Crystal  Symmetry  Theory  Remark  Result
LuNbO4(010) [C2/c] grown on Ge4As2Te7(0001) [R-3m]  -  ML-r2SCAN+rVV10 with HSE06 band edges  -  valence band lineup (LuNbO4 measured from Ge4As2Te7) -3.86 eV
Zn in Al at 500 K  -  ML-r2SCAN  -  grain boundary segregation free energy -0.16 eV
amorphous Al2O3-Y2O3-SiO2 (31 mol% Al2O3 and 24 mol% Y2O3, balance SiO2)  -  ML-r2SCAN+rVV10  a learned potential made the glass  material density 3.62 g cm⁻³
monoclinic La4NO3  P2/c, #13  ML-r2SCAN  -  plasma frequency 4.97 eV